Estimates for ideal, clean interfaces

- Pt(001) on MgB-ended MgB2(10−14) (aluminium diboride structure): estimated r2SCAN+rVV10 (remark: this method has passed no lab check, and failed one on pairs that react) work of separation 4.2 J/m²
- P21 Te2O5(100)/R-3m RbHoS2(11-20) interface: estimated r2SCAN+rVV10 work of separation 1.2 J/m²
- P63/mmc GaSe(0001)/Fm-3m Rb2TeCl6(110) interface: estimated r2SCAN+rVV10 work of separation 0.2 J/m²
- I4/mmm OsAl2(110) on R-3 Ba2BiSbO6(01-12): estimated r2SCAN+rVV10 work of separation 1.1 J/m²
- Cmcm CrB(021)/P42/mnm TaO2(100) interface: estimated r2SCAN+rVV10 work of separation 3 J/m²
- Fm-3m LaSe(100) on P6/mmm NbAu2(10-11): estimated r2SCAN+rVV10 work of separation 2 J/m²
- Pm-3m HfRu(110) on P-3m1 Mg3Sb2(10-11): estimated r2SCAN+rVV10 (remark: this method failed a lab check: work of separation) work of separation 1.9 J/m²
- P63/mmc Ta2GaC(0001) on P6/mmm YB2(10-11): estimated r2SCAN+rVV10 work of separation 3.5 J/m²
- Pm-3m LaPb3(110)/Fm-3m HfO2(110) interface: estimated r2SCAN+rVV10 (remark: this method failed a lab check: work of separation) work of separation 1.5 J/m²
- interface between W(110) and MoO2(100): estimated r2SCAN+rVV10 (remark: this method has passed no lab check, and failed one on pairs that react) work of separation 2.8 J/m²
- I4/mmm TiH2(101) on Cmcm TaB(010): estimated r2SCAN+rVV10 work of separation 3.7 J/m²
- R-3m Bi(01-15)/P42/mnm TiO2(100) interface: estimated r2SCAN+rVV10 (remark: this method failed a lab check: work of separation) work of separation 0.3 J/m²
- R-3m Ge4As2Te7(0001)/I222 Ag2BaSnS4(010) interface: estimated r2SCAN+rVV10 work of separation 0.3 J/m²
- interface between Re(0001) and graphite-type C(0001): estimated r2SCAN+rVV10 (remark: this method failed its lab check) work of separation 0.7 J/m²
- Fm-3m Co(111)/P63/mmc Ru(10-10) interface: estimated r2SCAN+rVV10 work of separation 4.6 J/m²
- Cmcm ZrGe2(010)/P63/mmc Mg(0001) interface: estimated r2SCAN+rVV10 work of separation 2.1 J/m²